Calculated results with some random noise added

α-Al2O3 in R-3c, nearest-neighbor pair of N replacing an O atom and a Ca atom occupying an Al site by approximate HSE06 -> 0/-1 charge-state transition energy above the VBM 2.47 eV
4H-SiC, Sc on Si's site by approximate HSE06 (remark: at or just beyond a band edge in HSE06) -> thermodynamic +1/0 level above the valence band -0.14 eV
orthorhombic Si2N2O, single H interstitial in the first coordination shell of the F_O substitutional defect by approximate HSE06 (remark: the host may rearrange around F_O–H_i(0)) -> +2/0 level, VBM-referenced 1.57 eV
Hf0.5Zr0.5O2 in hafnia's polar orthorhombic form, with Hf and Zr in alternate (001) planes, Ga_Hf-Ti_Hf pair by approximate HSE06 (remark: some electrons of Ga_Hf–Ti_Hf(-4) may be the host's own; the host may rearrange around Ga_Hf–Ti_Hf(-4)) -> -3/-4 thermodynamic level (from VBM) 5.63 eV
alpha-quartz SiO2 in P3221, nearest-neighbour configuration of one Ga atom in place of a host Si atom and Ga at a site normally held by Si by approximate HSE06 (remark: the host may rearrange around Ga_Si–Ga_Si(+1)) -> transition level for +1/0 relative to the VBM 0.02 eV
HfO2 in Pca21, Sr_Hf substitutional defect as a nearest neighbour of the F_O substitutional defect by approximate HSE06 (remark: the host may rearrange around F_O–Sr_Hf(+1)) -> +1/-1 level relative to the VBM 1.13 eV
wurtzite ZnO, empty Zn lattice site immediately neighbouring Ga occupying one Zn site by approximate HSE06 -> position of the +1/0 level above the VBM 0.61 eV
wurtzite AlN in P63mc, Y on Al's site next to Y on Al's site by approximate HSE06 -> 0/-1 charge-state transition energy above the VBM 5.44 eV
zinc-blende InP in F-43m, complex of O in place of one P atom and a Sn_In substitution by approximate HSE06 -> position of the +2/0 level above the VBM 0.32 eV
monoclinic ZrO2 in P21/c, O monovacancy paired with one Al atom in place of a host Zr atom at nearest-neighbour distance by approximate HSE06 -> transition level above valence band (+1/0) 4.17 eV
bixbyite Sc2O3, Zr on Sc's site next to Zr on Sc's site by approximate HSE06 -> -1/-2 ionization level above the VBM 5.57 eV
α-CaF2, nearest-neighbor pair of interstitial hydrogen and substitutional yttrium on the calcium sublattice by approximate HSE06 (remark: the host may rearrange around Y_Ca–H_i(-1); the host may rearrange around Y_Ca–H_i(-2)) -> transition level above valence band (-1/-2) 9.31 eV
hafnon, HfSiO4, nearest-neighbour pair of F substituting for O and F substituting for O by approximate HSE06 (remark: F_O–F_O(0) has rearranged away from the named sites; the host may rearrange around F_O–F_O(0); the host may rearrange around F_O–F_O(-2)) -> energy of the 0/-2 transition above the valence band top 5.6 eV
alpha-Ge, vacant Ge site by approximate HSE06 -> location of ε(-1/-2) above the valence band edge 0.5 eV
rutile TiO2, complex of a missing Ti atom and interstitial H by approximate HSE06 (remark: sensitive to the host's soft mode; the host may rearrange around v_Ti–H_i(+1)) -> location of ε(+1/-3) above the valence band edge 1.06 eV
bixbyite In2O3, complex of Zn on the In sublattice and a single N atom replacing O at nearest-neighbour separation by approximate HSE06 -> transition level above valence band (+4/+3) 0.96 eV
2H-MoS2 in P63/mmc, nearest-neighbour configuration of the Ti-on-Mo substitution and substitutional F on the S site by approximate HSE06 -> ε(0/-1) − E_V -0.11 eV
crystalline InGaZnO4, with Ga and Zn ordered in rows, Sn on the Ga sublattice and a vacancy left by a missing In atom on neighbouring sites by approximate HSE06 (remark: the host may rearrange around Sn_Ga–v_In(+1); Sn_Ga–v_In(-1) can rearrange into a lower defect; Sn_Ga–v_In can rearrange into a lower defect) -> +1/-1 charge-state transition energy above the VBM 0.91 eV
2H-WS2 in P63/mmc, N replacing a S atom by approximate HSE06 -> 0/-1 charge-state transition energy above the VBM -0.04 eV
rhombohedral LaAlO3, Hf_Al substitutional defect adjacent to one N atom in place of a host O atom by approximate HSE06 (remark: Hf_Al–N_O(+5) is lower with its parts further apart; Hf_Al–N_O(+5) may not be converged; Hf_Al–N_O(+4) has rearranged away from the named sites; Hf_Al–N_O(+4) may not be converged) -> position of the +5/+4 level above the VBM 0.3 eV
bixbyite Y2O3, 1NN complex of the V_Y defect with Zr occupying one Y site by approximate HSE06 (remark: the host may rearrange around Zr_Y–v_Y(+1)) -> (+1/-2) level measured from the valence band maximum 2.06 eV
β-Ga2O3, C-on-O substitution and a single Hf atom replacing Ga side by side by approximate HSE06 (remark: the host may rearrange around C_O–Hf_Ga(+2)) -> +2/+1 charge-state transition energy above the VBM 2.13 eV
zinc-blende GaAs, As on Ga's site next to Si on Ga's site by approximate HSE06 -> ε(+3/+2) referenced to the valence band edge -0.04 eV
diamond cubic Si in Fd-3m, nearest-neighbour pair of the H interstitial and substitutional P on the Si site by approximate HSE06 -> transition level above valence band (+2/0) -0.04 eV